a crystalline zinc/a-HfSiO4 stack, interfacial oxygen 7 nm⁻² was studied in ML-r2SCAN (remark: a learned potential made the glass; this method failed a lab check), where its effective work function equals 4.71 eV.
Within ML-r2SCAN, a Cd3V/a-ZrO2 stack (remark: a learned potential made the glass; this method failed a lab check) is found to have an effective work function of 3.87 eV.
Within ML-r2SCAN, a NbHf/a-Al2O3 stack (remark: a learned potential made the glass; this method failed a lab check) is found to have an effective work function of 3.73 eV.
Within ML-r2SCAN, a crystalline Nb3Ir/a-Al2O3 stack (remark: a learned potential made the glass; this method failed a lab check) is found to have an effective work function of 4.14 eV.